Estimates from a network trained on simulations for materials that may not exist (not simulated directly):

Ti₂ON₂ (space group Cmc2₁), oxygen vacancy (V_O) diffusion, ion charge: -2, path: the easiest / ML-r2SCAN on a learned potential's paths / migration energy 1.5 eV
Ta(110) on Li3PO4(110) (lithiophosphate structure) / ML-r2SCAN+rVV10 with HSE06 band edges / Schottky barrier to the conduction band 3.6 eV
Na₂Mo₃S₁₀ (space group C2/c) / ML-r²SCAN / electron effective mass 3 m_0
MoSn₁₅Ge₁₆Si₃₁Br (space group P1) / ML-r²SCAN / predicted VBM–CBM gap 0.1 eV
BaSrMgSbAs (space group P1) / ML-r2SCAN+rVV10 (remark: without LO-TO splitting) / ω_max(Γ) 247 cm^-1
I4/mcm Mo2B(211) on R-3m GeSb2Te4(0001) / ML-r2SCAN+rVV10 with HSE06 band edges (remark: this method failed a lab check) / Schottky barrier to the conduction band 0.0 eV
K3(O2)Br (space group P4/mmm) / ML-HSE / high-frequency relative permittivity 2.4
tin (Sn) (space group Fd3̄m), isolated Mn impurity / ML-r²SCAN / enthalpy of dissolution of the solute from its elemental form 1.2 eV